formula  space group  system  functional  remark  result
CaSO4 (calcium sulfate)  I41/a, #88  -  ML-r2SCAN+rVV10  -  shear modulus μ 49 GPa
a-Y0.53Si0.3Ti0.17O0.96N0.517  -  -  ML-r²SCAN  a learned potential made the glass  predicted Eg (with band tails) 2.6 eV
AlSb  F-43m  Mg on Sb's site  ML-r2SCAN with HSE06 band edges  further charges may be stable  (0/-) level relative to the valence band maximum 0.6 eV
AgSbO3/K0.5Ag0.5SbO3 on KTa0.75Nb0.25O3(001)  -  -  an ML model of a dielectric-dependent hybrid + spin-orbit coupling  this method failed a lab check  conduction band offset of the second layer with respect to the first layer -0.1 eV
KNbO3/LaAl0.5Y0.5O3 on SrHfO3(001)  -  -  an ML model of a dielectric-dependent hybrid + spin-orbit coupling  this method failed a lab check  valence band offset of the first layer with respect to the second layer 0.4 eV
NiSi2(111)/ZrNCl monolayer junction  -  -  ML-r2SCAN+rVV10  -  unrelaxed work of separation W_sep 0.3 J/m^2
Al0.875Ga0.125As/In0.125Al0.875As heterojunction grown on Al0.9375Ga0.0625Sb(001)  -  -  ML-HSE06 + spin-orbit coupling  this method failed a lab check  conduction band offset of the second layer with respect to the first layer 0.1 eV
a-Si17As35Se44S4 (at.%)  -  -  ML-r2SCAN+D3  a learned potential made the glass  predicted Eg (without band tails) 1.9 eV
Ni2CuC2  P4/mbm, #127  -  ML-r²SCAN  -  predicted electronic band gap 0.0 eV
monoclinic Ta2Se3(10-1)/cubic Y2O3(110)  -  -  ML-r2SCAN+rVV10  this method failed a lab check  W_sep 0.7 J/m^2
Zn2TeS  P-4m2, #115  native tellurium interstitial  ML-r2SCAN+rVV10 with HSE06 band edges  further charges may be stable  (+/0) level relative to the valence band maximum 0.3 eV
LaAl0.25Lu0.75O3/K0.5Ag0.5Ta0.5Sb0.5O3 heterojunction grown on KTaO3(001)  -  -  an ML model of a dielectric-dependent hybrid + spin-orbit coupling  this method failed a lab check  conduction band offset of the second layer with respect to the first layer -2.4 eV
Na8Ca2Ge2TeAs6  Pnma, #62  -  ML-r²SCAN  -  formation energy -0.8 eV per atom
Fe2MnIn  I4mm  -  ML-GGA-PBEsol  -  room-temperature resistivity 39 micro-ohm cm
trigonal SnSe2(0001)/orthorhombic Ca2Ga2O5(010)  -  -  ML-r2SCAN+rVV10  this method failed a lab check  W_sep 0.4 J/m^2
In7BiP8O32  Cm, #8  -  ML-r²SCAN  -  clamped-ion permittivity ε∞ computed with the r2SCAN functional 3.2
a-Ga21As33Te46 (at.%)  -  -  ML-HSE  a learned potential made the glass  predicted Eg (without band tails) 1.5 eV
amorphous Si78Ir22 oxide  -  -  ML-r²SCAN  a learned potential made the glass  total dielectric constant (electronic + ionic) 4.9
InN  P42/mnm  interstitial N  ML-HSE  further charges may be stable  (+/0) level relative to the valence band maximum 0.8 eV
InIrS4I4  C2/m  -  ML-r2SCAN+rVV10  -  CBM effective mass 1.3 m0
MgCd2As2  Ibca  -  ML-r²SCAN  -  ε(0) 28
In2SbTe2  Pm  In and Sb on each other's sites, charge: 0  ML-r2SCAN+rVV10  -  swap energy ΔE_swap for two nearby atoms 0.9 eV
LiLaSiO4  Pbcn  -  ML-r²SCAN  -  mh* 3.1 m0
Ba8Fe8O19  C2/m  (131) surface  ML-r²SCAN  -  surface formation energy 0.8 J/m^2